Calculated results with some random noise added

| crystal | space group | system | functional | remark | result |
|---|---|---|---|---|---|
| wurtzite ZnO | P63mc | substitutional indium on the zinc sublattice paired with lithium replacing a zinc atom | approximate HSE06 | Li_Zn probably holds its hole too weakly here | binding energy (positive if they attract) (In_Zn(+1) + Li_Zn(-1) → In_Zn–Li_Zn(0)) 0.69 eV |
| germanium | - | 1NN complex of S substituting for Ge with Si at a site normally held by Ge | approximate HSE06 | - | neutral-state association energy 0.45 eV |